Estimates, from a fitted model

We study Pr5As2S9Cl3, whose ML-estimated energy gap is 2.37 electron volts.